| Formula | Symmetry | Theory | Electron density of states mass [m_e] |
|---|---|---|---|
| Li4AlIn3Ag8F24 | R3 | ML-r2SCAN+rVV10 | 0.55 |
| C12H21F2NO3S | P21 | ML-r2SCAN+rVV10 | 9.1 |
| La2O2(IrO3) | Pc | ML-DFT-r2SCAN | 7.9 |
| AlZnCdP5 | I-4 | ML-r2SCAN+rVV10 | 0.93 |
| C18H18PdN8O16 | P-1 | ML-r2SCAN+rVV10 | 7.7 |
| Ge8H4O8Sn2 | P-1 | ML-r2SCAN+rVV10 | 1.75 |
| NiV2O6 | P6_322 | ML-r2SCAN+U | 8.8 |
| Na3Ca2NbSe6 | C2/m | ML-r2SCAN+rVV10 | 2.31 |
| RaB2H6 | R3m | ML-r2SCAN+rVV10 | 1.61 |
| Ag3CuO2 | R-3 | ML-DFT-r2SCAN | 1.43 |
| La2ScInBr6 | R-3 | ML-r2SCAN+rVV10 | 7.5 |
| FeC3O8 | Cm | ML-r2SCAN+U | 18.8 |
| Pb6H12CaN8O8 | P-1 | ML-r2SCAN+rVV10 | 0.94 |
| Tl4ScNd3S8 | R-3m | ML-r2SCAN+rVV10 | 2.44 |
| C7H7Br2CuNO | P-1 | ML-r2SCAN+rVV10 | 14.9 |
| CsMgAuS2 | Cmme | ML-r2SCAN+rVV10 | 0.59 |
| Cs2WO4 | Pnma | ML-DFT-r2SCAN | 0.61 |
| YAgO2 | P2/m | ML-DFT-r2SCAN | 0.68 |
| C10H10ClN3O2S | Cc | ML-r2SCAN+rVV10 | 8.4 |
| AgTi2I6 | P-1 | ML-r2SCAN+U+rVV10 | 5.6 |
| Ge17H20ClO | P21 | ML-r2SCAN+rVV10 | 2.63 |
| CsKSr2As2 | P4mm | ML-r2SCAN+rVV10 | 0.232 |
| C6H10P | C2/c | ML-r2SCAN+rVV10 | 4.2 |
| CsAg2AlF8 | P-1 | ML-r2SCAN+U | 11.8 |